Rough figures, taken from calculations and perturbed at random

With approximate HSE06, we obtain for the complex formed by Ta replacing Hf and N replacing O in hafnium oxide [Pca2₁, #29] (remark: some electrons of N_O–Ta_Hf(-4) may be the host's own; some electrons of Ta_Hf(-3) may be the host's own) a binding energy (positive if they attract) (N_O(-1) + Ta_Hf(-3) → N_O–Ta_Hf(-4)) of -0.41 eV.